Machine-learning estimates, not calculations

{"compound": "film of Rh (001) on NbO (110) (niobium monoxide structure)", "method": "ML-predicted r²SCAN+rVV10", "remark": "this method has passed no lab check, and failed one on pairs that react", "separation work [J/m^2]": 4.1}